Predictions of a model fitted to DFT:

- BaSi3Mo8P4 (Imm2, No. 44): ML-DFT (r2SCAN) shear modulus 75 GPa
- BaTe3 (P-42_1m, No. 113): ML-r²SCANh (remark: without LO-TO splitting) highest zone-center phonon 171 cm-1
- Fe3Al3Si2 (P2/m), (001) surface: ML-RPBE adsorption energy of H by RPBE -0.4 eV
- DyTm3O6 (Ia-3, No. 206): ML-hybrid DFT (HSE06) (remark: 4f levels left out) predicted band gap 5.6 eV
- Y2CoAl4Ge2 (I4/mmm, No. 139): ML-DFT (r2SCAN) formation energy -0.7 eV/atom
- glassy Ta2O5-ZrO2-La2O3-TiO2 (molar ratio 23.8:46.2:16.1:14): ML-r²SCAN+rVV10 (remark: a learned potential made the glass) density 6.5 g/cm³
- glassy Al0.37Hf0.32Zr0.31O1.1N0.47: ML-DFT (r2SCAN) (remark: a learned potential made the glass) static dielectric constant 19
- In0.0625Al0.5625Ga0.375As0.9375P0.0625/InP on InP(001): ML-HSE06 + spin-orbit coupling (remark: this method failed a lab check) hole barrier from the first layer into the second 0.3 eV
- Y3HgSe2 (Immm, No. 71): ML-DFT (r2SCAN) formation energy -1.6 eV/atom
- β-W, dilute limit of Ru doping: ML-DFT (r2SCAN) heat of solution from its element 0.1 eV
- K0.5Na0.5TaO3/Ba0.5Pb0.5TiO3 heterojunction grown on KNbO3(001): an ML model of a dielectric-dependent hybrid + spin-orbit coupling (remark: this method failed a lab check) hole barrier from the first layer into the second -1.0 eV
- Ba2ScGaS5 (Cmc2_1, No. 36): ML-r²SCAN+rVV10 hole mass 1.4 m_e
- GeBiSe (Pnna, No. 52), V_Ge: ML-hybrid DFT (HSE06) (remark: further charges may be stable) transition level above valence band (+1/0) 0.5 eV
- R-3c LaCuO3(01-12) on Fd-3m La2Hf2O7(110): ML-r²SCAN+rVV10 (remark: this method failed a lab check) work of separation 1.4 J/m²
- Y6PtBr10 (P-1, No. 2): ML-r²SCAN+rVV10 predicted band gap 0.7 eV
- lanthanum scandate/potassium tantalate heterojunction grown on SrSnO3(001): an ML model of a dielectric-dependent hybrid + spin-orbit coupling (remark: this method failed a lab check) electron barrier from the first layer into the second -2.5 eV